These calculated values have been blurred a little, so none is exact.

The approximate HSE06 number for the E_b (positive = bound) for neutral defects of a nearest-neighbor Cl_Te–Ga_Cd pair in cubic CdTe is about 0.2 eV.
For the valence band offset ΔE_v (positive if lower in the second layer) of the AlₓGa₁₋ₓN (x = 0.75)–AlₓGa₁₋ₓN (x = 0.1875) heterointerface grown on GaN(0001) (remark: this method failed a lab check: barrier for holes), approximate HSE06+SOC yields -0.4 eV.
For the Nb₂AlC(0001)/InSe(0001) (P6₃/mmc) interface (remark: this method failed a lab check: a barrier's change between two metals on one substrate), approximate r2SCAN+rVV10 with HSE06 band edges gives the φ_Bn as about 0.26 eV.
For the acceptor ionization energy (0/-1) of C on N's site next to Ge on Si's site in beta-Si3N4 (P63/m), approximate HSE06 yields about 1.8 eV.
Note on a (11-23) grain boundary in Ru with its roomy atom taken out and O for its tight atom: E_seg per defect with approximate r2SCAN is about -1.2 eV.
In this work, the metastable (+1/0) CTL above the VBM for a nearest-neighbor V_Ti–Hᵢ pair in rutile (TiO₂) (remark: sensitive to the host's soft mode; the host may rearrange around v_Ti–H_i(+1); the host may rearrange around v_Ti–H_i(0)) at the approximate r2SCAN level is 0.48 eV.
If approximate HSE06 is used for a nearest-neighbor V_N–V_Si pair in Si₂N₂O (Cmc2₁) (remark: v_N–v_Si can rearrange into a lower defect; v_N(0) can rearrange into a lower defect; v_N can rearrange into a lower defect; v_Si can rearrange into a lower defect), the resulting E_b (positive = bound) for neutral defects is about 5.08 eV.
With the approximate HSE06+SOC functional, the valence band offset ΔE_v (positive if lower in the second layer) for In0.8125Al0.1875As/In0.875Ga0.125As0.875P0.125 on InAs(001) works out to 0.02 eV.
With approximate r2SCAN+rVV10 with HSE06 band edges, the valence band offset ΔE_v (positive if lower in the substrate) for RbHoSe₂(0001) on top of WSe₂(0001) (remark: 4f levels left out) is about 1.08 eV.
Note that the approximate r2SCAN highest TS energy among impurity hops for diffusion of the Na_Zn-V_Zn complex in ZnS (F4̄3m, zinc-blende, q = -3) (remark: The guest and the vacancy have formal charges of one sign, so they may repel, and be kept together only by the definition; In r2SCAN a form with the empty site further from the guest, or the host further rearranged, lies up to 0.3 eV below the lowest compact form; The r2SCAN search in 216 sites also met a path whose top is at only about 0.9 eV) is 0.55 eV.
Evaluating the conduction band offset ΔE_c (positive if lower in the first layer) for the BaSnO₃–LaInO₃ heterointerface grown on LaInO₃(001) (remark: this method failed a lab check: barrier for electrons) with approximate dielectric-dependent hybrid+SOC gives about 2.13 eV.
For a nearest-neighbor Te_Si–Cᵢ pair in diamond cubic Si (Fd3̄m) (remark: the host may rearrange around Te_Si–C_i(0)), the E_b (positive = bound) for neutral defects expected from approximate HSE06 is about 1.29 eV.
For the 2D heterostructure PtSSe/MoSTe (remark: this method failed a lab check: barrier for holes), we find the approximate r2SCAN+rVV10 with HSE06 band edges valence band offset ΔE_v (positive if lower in the top layer) to be 1.1 eV.
With approximate r2SCAN, the lowest total energy found for defects 4.4 Å apart minus that of the nearest pair in the -2 charge state for a nearest-neighbor C_O–Hf_Zr pair in monoclinic ZrO₂ (P2₁/c) is 0.1 eV.
